# Properties predicted by machine learning for possibly hypothetical materials (not simulated directly)

Formula; Space group; Functional; Formation energy per atom [eV per atom]
ZnNbO(SeO3)2; P21/c; ML-r2SCAN+U; -1.65
Mn2As2O6; P21/c; ML-r2SCAN+rVV10; -1.67